ML estimates (not calculations).

AlGaN2(10-10) with a VPd3 overlayer by ML-r2SCAN with HSE06 band edges (remark: this method failed a lab check) => φ_Bn 1.83 eV
TiZn3 on N-terminated diamond(110) by ML-r2SCAN with HSE06 band edges (remark: this method failed a lab check) => φ_Bn 2.58 eV
SiGe(001) with a TaB2 overlayer by ML-r2SCAN with HSE06 band edges (remark: this method failed a lab check) => φ_Bn 0.67 eV
AlGaN2(10-10) with a NiSb overlayer by ML-r2SCAN with HSE06 band edges (remark: this method failed a lab check) => φ_Bn 2.01 eV